Machine-learning estimates, not calculations

ML-r2SCAN+rVV10 run on RbH (100) (Fm-3m) with a ScPt (110) (Pm-3m) overlayer (remark: this method failed a lab check: work of separation) finished: interfacial work of separation = 0.73 J/m²
ML-r2SCAN+rVV10 run on CoF2 (110) (P4_2/mnm) with an Ir (110) (Fm-3m) overlayer (remark: this method failed a lab check: work of separation) finished: interfacial work of separation = 1.12 J/m²
ML-r2SCAN+rVV10 run on Re (10-10) (P6_3/mmc) with a PtSi (101) (Pnma) overlayer finished: interfacial work of separation = 3.76 J/m²
ML-r2SCAN+rVV10 run on LaH2 (111) (Fm-3m) with an Ag (111) (Fm-3m) overlayer finished: interfacial work of separation = 1.56 J/m²